Neural-network predictions (not calculations).

ML-DD-RSH-CAM run on AgGaS2 (I-42d), Co substitutional on Ga (CoGa) (remark: further charges may be stable) finished: transition level above valence band (0/-1) = 0.54 eV
ML-r2SCAN with HSE06 band edges run on Mg2SnGeAs4 (I-4), Al substitutional on Sn (AlSn) (remark: further charges may be stable) finished: transition level above valence band (0/-1) = 0.02 eV